BiNaCl4 (Pbcn), calculated at 300 K by ML-r2SCAN+rVV10 → median mean free path of heat-carrying phonons 11 nm
HgAg2GeS4 (I-42m), calculated at 300 K by ML-r2SCAN+rVV10 → median mean free path of heat-carrying phonons 3.3 nm
TiGaHgLaO6 (Pc), calculated at 300 K by ML-DFT (r2SCAN) → median mean free path of heat-carrying phonons 16 nm
InCsO2 (P63/mmc), calculated at 300 K by ML-DFT (r2SCAN) → median mean free path of heat-carrying phonons 19 nm